Machine-learning estimates, not calculations

Pnma LaAsTe(001) on I4/mmm Ba4As2O(001) | estimated r²SCAN+rVV10 | work per unit area to separate the interface into two free surfaces 0.8 J m⁻²